Properties predicted by machine learning for possibly hypothetical materials (not first-principles results).

compound	space group	method	electron effective mass [electron masses]
orthorhombic Ba₂MnN₃	Cmce	ML-r²SCAN	1.63
monoclinic CaMn₃O₆	Cm	ML-r2SCAN+U	3.0
LuZrO3F	Pc	ML-r²SCAN	3.0
Li6Dy2O7	P-1	ML-r2SCAN+U	1.41
monoclinic Pr₃Tc₂O₁₀	C2/m	ML-r2SCAN+rVV10	4.6
monoclinic C₂H₆Br₂STe	P2₁/c	ML-r2SCAN+rVV10	1.29
tetragonal Bi₂B₃As₂P₃H₂₀	P4̄b2	ML-r2SCAN+rVV10	0.77
La2Zr2O7	Fd-3m	ML-r²SCAN	1.43
monoclinic Lu₈S₇OF₈	P2₁/c	ML-r2SCAN+rVV10	1.15
Ag3RhF6	R3m	ML-r²SCAN	0.57
trigonal CsNaMnBiIrCl₁₀	P312	ML-r2SCAN+rVV10	8.4
Al2OSe2	R-3m	ML-r²SCAN	0.43
orthorhombic Rb₂NiSnBrCl₁₂	Immm	ML-r2SCAN+U+rVV10	7.3
SrSi2S5	Fd-3m	ML-r2SCAN+rVV10	1.00
tetragonal Tl₃Se₂SI₃O₂₁	I4₁/a	ML-r2SCAN+rVV10	1.14
rhombohedral BaOsCl₆	R3̄m	ML-r2SCAN+rVV10	10.4
PbBPO5	P3121	ML-r²SCAN	1.12
hexagonal Cs₄Si₂Te₇S	P6̄m2	ML-r2SCAN+rVV10	0.70
Cs3WH7	Fmm2	ML-r²SCAN	1.21
orthorhombic Ba₃HgSe₇	Imm2	ML-r2SCAN+rVV10	0.45
LiScTiO4	P4122	ML-r²SCAN	2.72
triclinic P₁₃H₁₁IO₅	P1	ML-r2SCAN+rVV10	3.6
triclinic TeAsPO₇	P1̄	ML-r2SCAN+U	1.27
tetragonal Be₃B₂P₈	P4₁2₁2	ML-r2SCAN, without spin-orbit coupling	0.62